* SrMg5 (space group P6/mmm), neutral Mg vacancy, Mg-rich: ML-r2SCAN meta-GGA energy of formation 0.96 eV
* ThMoPd4 (space group Cmmm), neutral Pd vacancy, Pd-rich: ML-r2SCAN meta-GGA energy of formation 1.76 eV
* Hf4CuN (space group P4/mcc), neutral Hf vacancy, Hf-rich: ML-r2SCAN meta-GGA energy of formation 3.31 eV
* NpSi (space group Pnma), neutral missing Si atom, Si-rich: ML-r2SCAN meta-GGA energy of formation 2.31 eV
* AlTiGeO4(SbO4) (space group P31), neutral O vacancy, O-rich: ML-HSE06 hybrid DFT energy of formation 2.57 eV
* LaAlV2O8 (space group P-3m1), neutral missing La atom, La-rich: ML-r2SCAN meta-GGA energy of formation 14.41 eV
* Rb3Y3HfS8 (space group R-3m), neutral S vacancy, S-rich: ML-r2SCAN+rVV10 energy of formation 5.04 eV
* BaVO3 (space group P21/m), neutral missing vanadium atom, V-rich: ML-r2SCAN+U energy of formation 5.27 eV
* ordered Zr2.5Ti4.5N8 (space group R3m), neutral missing N atom, N-rich: ML-r2SCAN meta-GGA energy of formation 1.81 eV
* Cs4Li3CaAu8 (space group Pm), neutral missing Li atom, Li-rich: ML-r2SCAN meta-GGA energy of formation 1.11 eV
* CaAuGaO4 (space group P3m1), neutral missing O atom, O-rich: ML-r2SCAN meta-GGA energy of formation 1.86 eV
* Rb2PtF6 (space group P-3m1), neutral Pt vacancy, Pt-rich: ML-r2SCAN meta-GGA energy of formation 9.08 eV
* NaMnHfS4 (space group Cm), neutral missing Mn atom, Mn-rich: ML-r2SCAN meta-GGA energy of formation 3.54 eV
* Rb4ThMo4O16 (space group C2/c), neutral missing Th atom, Th-rich: ML-r2SCAN meta-GGA energy of formation 15.26 eV
* TaPd9In2 (space group P4/mmm), neutral missing In atom, In-rich: ML-r2SCAN meta-GGA energy of formation 3.25 eV
* SrBi (space group Fm-3m), neutral missing Sr atom, Sr-rich: ML-r2SCAN+rVV10 energy of formation 3.96 eV
* Bi2NiO6 (space group P42/mnm), neutral O vacancy, O-rich: ML-r2SCAN meta-GGA energy of formation 1.25 eV
* BeIn2Te4 (space group I-4), neutral Te vacancy, Te-rich: ML-r2SCAN+rVV10 energy of formation 1.92 eV
* Hg2ZnO3 (space group P212121), neutral O vacancy, O-rich: ML-r2SCAN+rVV10 energy of formation 1.58 eV
* NaBC4S4 (space group P21), neutral missing B atom, B-rich: ML-r2SCAN meta-GGA energy of formation 2.62 eV
* SiAl12 (space group I4/mmm), neutral missing Al atom, Al-rich: ML-r2SCAN meta-GGA energy of formation 0.53 eV
* Ag2InScTe4 (space group I-4), neutral Ag vacancy, Ag-rich: ML-r2SCAN+rVV10 energy of formation 0.71 eV
* Si (space group Fd-3m), neutral vacancy, Si-rich: ML-r2SCAN meta-GGA energy of formation 3.99 eV
* BaSrCuNO2 (space group P-1), neutral O vacancy, O-rich: ML-r2SCAN meta-GGA energy of formation 3.56 eV
* Sn3Np2S8 (space group C2/m), neutral missing Sn atom, Sn-rich: ML-r2SCAN+rVV10 energy of formation 1.76 eV
* Tl2HgSiSe4 (space group I-42m), neutral missing Se atom, Se-rich: ML-r2SCAN meta-GGA energy of formation 1.62 eV
* Rb7Na3Bi3PdF22 (space group P-1), neutral missing F atom, F-rich: ML-r2SCAN meta-GGA energy of formation 2.95 eV
* Mn2AlSi (space group P4/mmm), neutral missing Al atom, Al-rich: ML-r2SCAN meta-GGA energy of formation 2.16 eV
* SrSnO3 (space group Pnma), neutral missing O atom, O-rich: ML-r2SCAN meta-GGA energy of formation 4.70 eV
* Mg3Ga (space group P63/mmc), neutral Mg vacancy, Mg-rich: ML-r2SCAN meta-GGA energy of formation 0.30 eV
* YMgGa3 (space group Amm2), neutral missing Y atom, Y-rich: ML-r2SCAN meta-GGA energy of formation 2.97 eV
* CuBiLa (space group Pnma), neutral missing Cu atom, Cu-rich: ML-r2SCAN meta-GGA energy of formation -0.10 eV